Surrogate-model predictions

ML-predicted HSE06 hybrid DFT predicts that Ge on Sn's site next to Si on Sn's site in rutile SnO2 (P42/mnm) has a binding energy (positive if they attract) (Ge_Sn(0) + Si_Sn(0) → Ge_Sn–Si_Sn(0)) of 0.06 eV.
ML-predicted HSE06 hybrid DFT predicts that La on Ga's site next to Sr on In's site in CuAu-I ordered InGaAs2 (P-4m2) (an ordered alloy) has a binding energy (positive if they attract) (La_Ga(0) + Sr_In(-1) + h⁺ → La_Ga–Sr_In(0)) of 0.01 eV.
ML-estimated HSE06 hybrid DFT predicts that a vanadium interstitial adjacent to a substitutional B dopant in silicon has a binding energy (positive if they attract) (Fermi level at the valence band's top) of 0.96 eV.
estimated HSE06 hybrid DFT gives Ba on B's site next to interstitial Co in h-BN (P63/mmc) a binding energy (positive if they attract) (Ba_B(-1) + Co_i(+1) → Ba_B–Co_i(0)) of 2.1 eV.
ML-HSE06 hybrid DFT gives the Si-Ag pair (Si_{Ga}–Ag_{In}) in IGZO (P2/m, monoclinic) (compositionally ordered alloy) a binding energy (positive if they attract) (Ag_In(-2) + Si_Ga(+1) → Ag_In–Si_Ga(-1)) of 0.76 eV.
surrogate HSE06 hybrid DFT gives the Cu-vacancy pair (Cu_{i}–V_{Hf}) in monoclinic hafnium oxide (P21/c, monoclinic) a binding energy (positive if they attract) (between neutral defects) of 6.87 eV.
estimated HSE06 hybrid DFT gives the Mg-Be pair (Mg_{Hf}–Be_{Zr}) in HZO (Pc, monoclinic) (compositionally ordered alloy) a binding energy (positive if they attract) (Be_Zr(0) + Mg_Hf(0) → Be_Zr–Mg_Hf(0)) of 1.89 eV.
surrogate HSE06 hybrid DFT predicts that the I-Ge pair (I_{N}–Ge_{Ga}) in gallium nitride has a binding energy (positive if they attract) (Fermi level at the valence band's top) of -1.18 eV.
surrogate HSE06 hybrid DFT gives the Nb-In pair (Nb_{Ga}–In_{Ga}) in monoclinic gallium oxide a binding energy (positive if they attract) (Fermi level at mid-gap) of 0.05 eV.
ML-estimated HSE06 hybrid DFT gives the Ta-Ge pair (Ta_{Hf}–Ge_{Si}) in hafnium silicate (I41/amd, tetragonal) a binding energy (positive if they attract) (Ge_Si(0) + Ta_Hf(+1) → Ge_Si–Ta_Hf(+1)) of 0.08 eV.
surrogate HSE06 hybrid DFT predicts that W on La's site next to Y on La's site in hexagonal La2O3 (P-3m1) has a binding energy (positive if they attract) (between neutral defects) of 0.13 eV.
estimated HSE06 hybrid DFT predicts that the Te-Ga pair (Te_{C}–Ga_{Si}) in 4H-silicon carbide has a binding energy (positive if they attract) (between neutral defects) of 3.01 eV.
surrogate HSE06 hybrid DFT gives the P-As pair (P_{Al}–As_{N}) in aluminum nitride a binding energy (positive if they attract) (As_N(0) + P_Al(+2) → As_N–P_Al(+2)) of 0.88 eV.
ML-estimated HSE06 hybrid DFT predicts that Ta on Si's site next to interstitial O in beta-Si3N4 (P63/m) has a binding energy (positive if they attract) (Fermi level at the valence band's top) of 0.68 eV.
ML-HSE06 hybrid DFT predicts that the In-C pair (In_{W}–C_{S}) in 2H-tungsten disulfide has a binding energy (positive if they attract) (Fermi level at the valence band's top) of 0.36 eV.
ML-HSE06 hybrid DFT gives the Be-Mo pair (Be_{i}–Mo_{B}) in cubic boron arsenide (F-43m, cubic) a binding energy (positive if they attract) (Mo_B(+1) + Be_i(0) → Mo_B–Be_i(+1)) of 0.43 eV.
surrogate HSE06 hybrid DFT gives the F-Nb pair (F_{i}–Nb_{Al}) in α-alumina (R-3c, rhombohedral) a binding energy (positive if they attract) (Nb_Al(-1) + F_i(-1) → Nb_Al–F_i(-2)) of 0.18 eV.
surrogate HSE06 hybrid DFT gives the Si-Ba pair (Si_{Ga}–Ba_{Ga}) in gallium arsenide a binding energy (positive if they attract) (Fermi level at the valence band's top) of 0.15 eV.
ML-predicted HSE06 hybrid DFT gives La on Ti's site next to interstitial Co in tetragonal SrTiO3 (I4/mcm) a binding energy (positive if they attract) (La_Ti(-1) + Co_i(+3) → La_Ti–Co_i(+2)) of 0.28 eV.
ML-estimated HSE06 hybrid DFT gives the H-Mo pair (H_{i}–Mo_{Y}) in cubic yttrium oxide (Ia-3, cubic) a binding energy (positive if they attract) (Mo_Y(+1) + H_i(+1) → Mo_Y–H_i(+2)) of 0.05 eV.
surrogate HSE06 hybrid DFT gives the F-As pair (F_{P}–As_{In}) in indium phosphide a binding energy (positive if they attract) (Fermi level at the conduction band's bottom) of 1.53 eV.
surrogate HSE06 hybrid DFT gives the W-Hf pair (W_{Ce}–Hf_{Ce}) in ceria (CeO2) a binding energy (positive if they attract) (Hf_Ce(0) + W_Ce(+2) → Hf_Ce–W_Ce(+2)) of 0.35 eV.
ML-estimated HSE06 hybrid DFT predicts that the N-Na pair (N_{i}–Na_{Zn}) in zinc oxide has a binding energy (positive if they attract) (Na_Zn(-1) + N_i(+1) → Na_Zn–N_i(0)) of 1.01 eV.
ML-estimated HSE06 hybrid DFT gives the Ti-Fe pair (Ti_{In}–Fe_{In}) in bixbyite indium oxide a binding energy (positive if they attract) (Fe_In(0) + Ti_In(+1) → Fe_In–Ti_In(+1)) of 0.05 eV.
ML-HSE06 hybrid DFT predicts that the Ca-B pair (Ca_{Zr}–B_{Zr}) in baddeleyite (zirconia) has a binding energy (positive if they attract) (B_Zr(-1) + Ca_Zr(-2) → B_Zr–Ca_Zr(-3)) of 0.22 eV.
ML-estimated HSE06 hybrid DFT gives the Y-Li pair (Y_{Si}–Li_{Si}) in α-quartz silica (P3221, trigonal) a binding energy (positive if they attract) (Li_Si(-2) + Y_Si(-1) → Li_Si–Y_Si(-3)) of -0.49 eV.
surrogate HSE06 hybrid DFT gives Ag on Ca's site next to Y on Ca's site in CaF2 (Fm-3m) a binding energy (positive if they attract) (Ag_Ca(-1) + Y_Ca(-1) → Ag_Ca–Y_Ca(-2)) of 0.34 eV.
ML-predicted HSE06 hybrid DFT gives the Ti-As pair (Ti_{Cd}–As_{Te}) in cadmium telluride a binding energy (positive if they attract) (As_Te(-1) + Ti_Cd(+2) → As_Te–Ti_Cd(+1)) of 0.89 eV.
estimated HSE06 hybrid DFT gives the Li-B pair (Li_{i}–B_{C}) in cubic diamond (carbon) a binding energy (positive if they attract) (Fermi level at the conduction band's bottom) of 0.57 eV.
surrogate HSE06 hybrid DFT predicts that the N-C pair (N_{O}–C_{O}) in C-type scandium oxide has a binding energy (positive if they attract) (C_O(+6) + N_O(+1) → C_O–N_O(+7)) of -0.2 eV.